Provenance: each value below was estimated by a machine-learned model emulating the named method, and none was calculated or measured. Some random noise has been added.

We consider NiAl(110)/VSi-terminated V<sub>3</sub>Si(001) with 3.8 atoms of silicon per square nanometre between film and substrate (remark: this method has passed no lab check, and failed one on pairs that react), for which the ML-predicted r2SCAN+rVV10 work of adhesion (energy per area to part the interface into relaxed surfaces, leaving the impurity where the energy is lower) is about 2.5 J/m2.
Applied to the Bi(0001)/tetragonal zirconia-type ZrO<sub>2</sub>(101) interface after the addition of chlorine at a dose of 1.3e15 cm^-2 (remark: not checked against measurements), ML-predicted r²SCAN gives the relaxed interfacial work of separation as 0.05 J/m2.
The ML-predicted r2SCAN+rVV10 interfacial work of separation for the Ta(110)/MgAl<sub>2</sub>O<sub>4</sub>(001) boundary decorated with 7.7e14 nitrogen atoms per square centimetre (remark: this method failed a lab check: a work of adhesion's change between two substrates) is 1.0 J/m2.
The relaxed separation work (lower of the values for leaving the impurity on the film or on the substrate) obtained with ML-predicted r²SCAN for Ir(001) on RuO<sub>2</sub>(110) with carbon at 7.7 atoms per nm² trapped beneath the film (remark: not checked against measurements) is 1.5 J/m2.
For reference, the ML-predicted r²SCAN relaxed work of separation for an interface holding 1 ML of magnesium between Pt(001) and BiOCl(001) (remark: not checked against measurements) is about 0.44 J/m2.
Note that the ML-predicted r2SCAN+rVV10 work of separation (relaxed separated slabs minus the joined interface, per unit area, with the impurity on its preferred side) for Sr-terminated SrVO<sub>3</sub>(001) covered first with carbon at 2/3 monolayer coverage and then with CuPd(110) (remark: this method has passed no lab check, and failed one on pairs that react) is 1.64 J/m2.
Checked the ML-predicted HSE06 binding energy of the complex for neutral defects (> 0 is attractive) for a P_O-Ruᵢ pair in rutile tin dioxide and got about 2.69 eV.
With the ML-predicted r²SCAN functional, the minimum segregation energy (interface minus semiconductor interior, at the most favourable site) for an extra chlorine atom between lattice sites at the SiGe(110) face beneath a layer of Li (bcc) (remark: an idealized interface) works out to -5.39 eV.
